Estimates from a network trained on simulations for possibly hypothetical materials

Q: What does an ML model of a learned potential give for Ge5As45Se43S7 glass?
A: The density is 4.11 g cm⁻³.

Task: estimate the ML model of a learned potential result for Si0.61Al0.3Y0.09O0.902N0.602 glass.
Answer: density 3.04 g cm⁻³

Q: What does an ML model of a learned potential give for (SiO2)0.87(Al2O3)0.13 glass?
A: The density is 2.27 g cm⁻³.

Task: estimate the ML model of a learned potential result for Sn5Si19As34Se42 glass.
Answer: density 3.87 g cm⁻³

Task: estimate the ML model of a learned potential result for amorphous Al45Si42Y13 oxide.
Answer: density 2.89 g cm⁻³

Q: What does an ML model of a learned potential give for Ge18Te47Se35 glass?
A: The density is 4.84 g cm⁻³.

Task: estimate the ML model of a learned potential result for Si16As30Se54 glass.
Answer: density 3.66 g cm⁻³

Q: What does an ML model of a learned potential give for Al0.69Mg0.31O1.19N0.103 glass?
A: The density is 2.87 g cm⁻³.